Formula	Space group	System	Theory	Remark	Result
rhombohedral KIn2N2	R-3m	(10-17) slab	ML-r²SCAN+rVV10	-	surface energy 0.62 J/m²
melt-quenched amorphous Te-Sb-Se-As (23 at.% Sb, 22 at.% Se and 17 at.% As, balance Te)	-	-	ML-r²SCAN with HSE06's shift	a learned potential made the glass; this method failed a lab check	predicted Tauc gap 0.82 eV
CaNi(PO4)F	P21/c	-	ML-r²SCAN	-	static permittivity 9.1
monoclinic Rb3AlAs2	C2/c	(11-1) slab	ML-r²SCAN+rVV10	-	surface energy 0.32 J/m²
amorphous B76Si13Mo11 oxide	-	-	ML-r²SCAN with HSE06's shift	a learned potential made the glass; this method failed a lab check	predicted Tauc gap 4.90 eV
monoclinic Y2SiO5 (10-1)/tetragonal Li2CN2 (101) interface	-	-	ML-r²SCAN+rVV10 with HSE06 band edges	-	valence offset (film less substrate) -1.73 eV
IrO2 (110)/1L-HfSe2	-	-	ML-r²SCAN+rVV10	-	unrelaxed work of separation 0.39 J/m²
TaC/diamond (100)	-	-	ML-r²SCAN	-	interface energy 4.77 J/m²
orthorhombic SrCa2NiO4	Cmmm	-	ML-r²SCAN	-	mean lattice thermal conductivity with one isotope of each element at 300 K by the Boltzmann equation in r2SCAN 7.5 W/(m K)
Y3RuSb6	P21	(101) surface	ML-r²SCAN	-	adsorption energy of S by r2SCAN -1.69 eV
melt-quenched amorphous In-La-Li-O (cation ratio In:La:Li = 50:44:6)	-	-	ML-r²SCAN	a learned potential made the glass	static dielectric constant 20.1
amorphous B47Si43Lu10 oxide	-	-	ML-r²SCAN+rVV10	a learned potential made the glass	Young's modulus 47.5 GPa